Learned estimates of DFT results for known or invented materials (not first-principles results):

We ran ML-r2SCAN on the (321) surface of Hf4PdAl (space group I422) and found that its γ_surf is 1.99 J/m².
We ran ML-HSE06 on a F_O center in PtAlNbO6 (space group Pnc2, orthorhombic) (remark: further charges may be stable) and found that its trap level Et − Ev (+/0) is 2.17 eV.
We ran ML-DD-r²SCANH with spin-orbit coupling on TlGa26P27 (space group F-43m, cubic) and found that its estimated band gap is 2.16 eV.
We ran ML-r²SCAN+rVV10 on Ti22.3Zr16.2O30.8N30.8 glass (remark: a learned potential made the glass) and found that its Young's modulus is 155 GPa.
We ran ML-r²SCAN+rVV10 on a rhombohedral BiI3(0001)/orthorhombic P2O5(100) junction (remark: this method failed a lab check) and found that its work of separation (WoS) is 0.12 J/m².
When a neutral O vacancy in Na3OsO4 (space group P2/c) (O-rich) is calculated with ML-r²SCAN+U, the formation enthalpy is 4.15 eV.
When MnRuCoSi (space group F-43m, cubic) is calculated with ML-r2SCAN, the elastic shear modulus is 112 GPa.
When a H_i center in BaTi2O5 (space group Pnma, orthorhombic) is calculated with ML-DD-RSH-CAM (remark: further charges may be stable), the trap level Et − Ev (+/0) is 4.54 eV.
When Cs3K2AuBi2 (space group R-3m, rhombohedral) is calculated with ML-r2SCAN, the ion-clamped dielectric constant (r²SCAN) is 6.96.
When bilayer Ti2PTe2 is calculated with ML-r²SCAN+rVV10 (remark: this method failed a lab check), the reversible work of separation per unit interface area is 0.371 J/m².
When the (010) surface of Ce8Zr3Ti3N16 (space group Pm) is calculated with ML-r2SCAN, the γ_surf is 1.32 J/m².
When a neutral v_O center in Na2HfMoO6 (space group R3, rhombohedral) (oxygen-rich environment) is calculated with ML-r2SCAN, the formation enthalpy is 4.50 eV.